compound	space group	system	method	remark	result
Tl2GaSbPd10	I4/mmm	-	ML-r²SCAN	-	K0 139 GPa
cinnabar mercury(II) telluride	-	point defect Ag_Hg, at the allowed chemical potentials that minimize its formation energy	ML-r2SCAN+rVV10 with HSE06 band edges	further charges may be stable	formation energy ΔEf with the Fermi level at the center of the bandgap 0.09 eV
C9H12N4S2	Fdd2	-	ML-r2SCAN+rVV10	-	hole effective mass 7.7 m0
BeMg₄Se₅	#82	point defect V_Mg	ML-HSE	further charges may be stable	(0/−) acceptor level above the valence band 1.37 eV
Sr(111) on La-ended La2SiO5(010) (X1 oxyorthosilicate structure)	-	-	ML-r2SCAN+rVV10	this method failed a lab check	interfacial work of separation 0.89 J/m2
AlCsTe₂	#140	-	ML-r2SCAN+rVV10	without LO-TO splitting	highest Γ-point phonon frequency 344 cm⁻¹
C₁₄In₃Mo₂Ti₂₄	#12	-	ML-r²SCAN	-	room-temperature resistivity 69 micro-ohm cm
amorphous nickel-hafnium-bismuth-silicon (61 at.% Ni, 12 at.% Hf, 10 at.% Bi and 17 at.% Si)	-	-	ML-r²SCAN	a learned potential made the glass; the modulus is about 15% above a fully relaxed glass's	Young's modulus 103 GPa
Ce₃Fr₄S₈Y	#166	-	ML-HSE	-	estimated bandgap energy 2.72 eV
InP₀.₁₂₅As₀.₈₇₅–Al₀.₇₅Ga₀.₂₅P₀.₃₁₂₅Sb₀.₆₈₇₅ heterointerface, (001) orientation, at the in-plane lattice constant of GaSb	-	-	ML-HSE06 + spin-orbit coupling	this method failed a lab check	valence band offset ΔEv (positive if lower in Al₀.₇₅Ga₀.₂₅P₀.₃₁₂₅Sb₀.₆₈₇₅) -0.22 eV
Sb2S3	Pnma	Br on S's site, in the growth that favours it most	ML-r2SCAN+rVV10 with HSE06 band edges	further charges may be stable	formation energy ΔEf with the Fermi level at the center of the bandgap 0.28 eV
amorphous germanium-arsenic-selenium (21 at.% Ge, 18 at.% As and 61 at.% Se)	-	-	ML-HSE	a learned potential made the glass	estimated band gap (tail states excluded) 2.26 eV
Sc₄Se₈Sn	#160	-	ML-HSE06 with spin-orbit coupling	-	estimated bandgap energy 0.54 eV
Ga3Te2	R-3m	-	ML-r2SCAN+rVV10	-	ωp 4.97 eV
BaSc2O2	I4/mmm	-	ML-HSE	-	estimated bandgap energy 0.00 eV
Ta(110) on BaF2(110) (fluorite structure)	-	-	ML-r2SCAN+rVV10 with HSE06 band edges	-	ΦBn 2.29 eV
tripotassium hydrogen diselenate (K₃HSe₂O₈)	#12	-	ML-r²SCAN	-	hole effective mass 8.2 m0
MgGeN₂ (010) (Pna2₁) deposited on PbTe (100) (Fm3̄m)	-	-	ML-r2SCAN+rVV10 with HSE06 band edges	-	valence band offset ΔEv (positive if lower in PbTe) -1.77 eV
RbAtCl2	R-3m	-	ML-r2SCAN+rVV10	-	me* 0.80 m0
NiP3 on ZnSe(001)	-	-	ML-r2SCAN with HSE06 band edges	this method failed a lab check	ΦBn 1.38 eV
BaCd₄O₂₆PbSr₆Ti₇	#1	-	ML-HSE	-	estimated bandgap energy 3.41 eV
Ga2SbP	I-42d	temperature: 300	ML-r²SCAN	-	Tr(κL)/3 of the isotopically pure material at 300 K (BTE, r2SCAN functional) 29.1 W/(m·K)
SrWO₄ (001) (I4₁/a) deposited on ZrO₂ (110) (Pca2₁)	-	-	ML-r2SCAN+rVV10 with HSE06 band edges	-	valence band offset ΔEv (positive if lower in ZrO₂) -0.96 eV
B₁₆Cr₄H₂₈N₂PtSe₁₀	#2	-	ML-HSE	-	estimated bandgap energy 1.54 eV